Surrogate-model predictions

| Formula | Space group | Case | Functional | Remark | Result |
|---|---|---|---|---|---|
| theta-Al2O3 | - | (C_O + Ga_Al) complex | ML-HSE06 hybrid DFT | shallow levels aren't counted | transition level ε(0/2+) measured from the VBM 2.25 eV |
| tetragonal SrTiO3 | I4/mcm | Mo on Ti's site next to interstitial Li | ML-predicted HSE06 hybrid DFT | shallow levels aren't counted | transition level ε(2+/3+) measured from the VBM 2.66 eV |